Estimates, from a fitted model

For each compound: ML-estimated lattice thermal conductivity [W m⁻¹ K⁻¹]; ML-estimated atomic volume [Å³/atom]; ML-estimated incompressibility [gigapascals]
ErAsS [Pnma] 5.3, 20.0, 97
Sr2Mg3ZnAg3P5 1.86, 20.5, 61
Be0.01Cd0.99SnSb2 2.38, 33.8, 48.1
TlBPt2 2.24, 15.47, 145
RuSnAg 1.95, 17.58, 135
Ta0.7695Cd0.0405CoSb 2.53, 17.69, 147
SiCrSe3 3.35, 22.0, 42.2
CsSe 0.55, 43.9, 13.7